{"compound": "ScCu2Ga on a Si(001) substrate, with interfacial Al", "method": "ML-r²SCAN with HSE06 band edges", "remark": "this method failed a lab check", "n-type Schottky barrier height [eV]": 0.21}